Estimates from a network trained on simulations (not calculations):

ML-hybrid DFT (HSE06) predicts that LaAgO₃ (Pnma, orthorhombic) has an estimated VBM–CBM gap of 1.84 eV.
ML-HSEsol gives K₈NaAg₇Bi₈Cl₄₀ (C2, monoclinic) an estimated VBM–CBM gap of 3.55 eV.
ML-hybrid DFT (HSE06) predicts that Tl₃Zn₂FeF₉ (C2/m, monoclinic) has an estimated VBM–CBM gap of 3.10 eV.
ML-hybrid DFT (HSE06) predicts that HgCoBr₄ (R-3m, rhombohedral) has an estimated VBM–CBM gap of 2.87 eV.
ML-hybrid DFT (HSE06) gives In₆Ag₆GeSe₂S₁₈ (Cc, monoclinic) an estimated VBM–CBM gap of 1.84 eV.
ML-hybrid DFT (HSE06) gives Pb₂RuO₄ (P4₂/mbc, tetragonal) an estimated VBM–CBM gap of 1.54 eV.
ML-hybrid DFT (HSE06) predicts that Sr₁₀As₄O₃ (I4/mmm, tetragonal) has an estimated VBM–CBM gap of 0.00 eV.
ML-hybrid DFT (HSE06) predicts that SnTe₂ (Pbca, orthorhombic) has an estimated VBM–CBM gap of 0.09 eV.